# Predictions of a model fitted to DFT

[ML-r2SCAN] CaGe2O5 in No. 64, V_Ca^{0} center, calcium-rich environment: energy of formation = 10.29 eV
[ML-r2SCAN+rVV10 with HSE06 band edges] P-6m2 WC(11-20) on P-3m1 La2O2S(0001) (remark: this method failed a lab check): Schottky barrier to the conduction band = 1.10 eV
[ML-r2SCAN] ScIn28Rh3O48 in R-3m, at 300 K: lattice contribution to thermal conductivity in the isotopically pure limit = 9.6 W/(m K)
[ML-r2SCAN] Co2GaIr2SbZr in No. 216: plasma frequency = 2.35 eV